Machine-learning estimates, not calculations

With estimated r2SCAN+rVV10, we obtain for a film of Ta2Ni(211) (I4/mcm) on La(0001) (P6_3/mmc) a work of separation per unit area of 3.08 J/m². With estimated r2SCAN+rVV10, we obtain for a film of MgPd(110) (Pm-3m) on Mo2N(001) (I4_1/amd) a work of separation per unit area of 2.63 J/m².